Predictions of a model fitted to DFT for materials that may not exist:

According to ML-r²SCAN, LaY₂Pd₂AgSi₃ (Amm2) has a ΔHf of -0.84 eV atom⁻¹.
According to an ML model of the study of adsorption in HSE06 (starting from r2SCAN's structures), the (010) NaVMoO₆ surface (Cm) has a HSE06 adsorption energy of OH of 1.79 eV.
At the ML-r2SCAN+rVV10 level, K₂RbCe₃Mg₃Se₉ (R3̄) shows a CBM effective mass of 29 m0.
At the ML-r²SCAN level, SiO₂/HfO₂ (amorphous, oxide dipole layer with P/Yb = 75/25) (remark: a learned potential made the glass; this method failed a lab check; the HfO2 is largely crystalline) shows a threshold voltage shift ΔVth of -0.346 V.